Rough figures, taken from calculations and perturbed at random

HfSiO4 (I41/amd), V_Hf-H_i pair by approximate HSE06 (remark: the host may rearrange around v_Hf–H_i(+2); the host may rearrange around v_Hf(+1)) → binding energy associated with v_Hf(+1) + H_i(+1) → v_Hf–H_i(+2) 1.28 eV
monoclinic ZrO2, one Y atom in place of a host Zr atom next to Y occupying one Zr site by approximate HSE06 → neutral binding energy 0.69 eV
monoclinic HfO2, La_Hf-Zr_Hf complex by approximate HSE06 → binding energy (positive if they attract) (La_Hf(0) + Zr_Hf(0) → La_Hf–Zr_Hf(0)) 0.03 eV
β-Ga2O3, 1NN complex of substitutional C on the O site with the Be-on-Ga substitution by approximate HSE06 (remark: Be_Ga–C_O(+5) has rearranged away from the named sites; Be_Ga–C_O(+5) may not be converged) → Fermi-level-dependent binding energy at mid-gap 2.55 eV
bixbyite In2O3 (Ia-3), Mg at a site normally held by In in the first coordination shell of W on the In sublattice by approximate HSE06 → binding energy (positive if they attract) (between neutral defects) 2.99 eV
bulk 2H-WSe2, Re_W substitution paired with a H interstitial by approximate HSE06 (remark: the donor level of Re_W is probably too deep) → binding energy (positive if they attract) (Re_W(0) + H_i(0) → Re_W–H_i(0)) 0.39 eV
silicon, N on the Si sublattice and interstitial O side by side by approximate HSE06 → complex binding energy with E_F at the conduction band's bottom 1.19 eV
wurtzite ZnO, F_O-N_O complex by approximate HSE06 → binding energy of the pair in charge state 0 0.3 eV
alpha-SnO, Sn monovacancy adjacent to N at a site normally held by O by approximate HSE06 → binding energy for N_O(-1) + v_Sn(-2) + 2 h⁺ → N_O–v_Sn(-1) -0.86 eV
4H-SiC (P63mc), B on C's site next to a vacancy of Si by approximate HSE06 (remark: B_C–v_Si(-2) can rearrange into a lower defect; B_C–v_Si can rearrange into a lower defect; v_Si can rearrange into a lower defect) → complex binding energy, B_C(-1) + v_Si(-1) → B_C–v_Si(-2) -0.22 eV
rutile SnO2, F_O substitution next to Sb replacing a Sn atom by approximate HSE06 → binding energy for all-neutral constituents -0.64 eV
α-quartz SiO2, extra, interstitial Li atom beside Sn on the Si site by approximate HSE06 → binding energy at E_F = the valence band's top 0.37 eV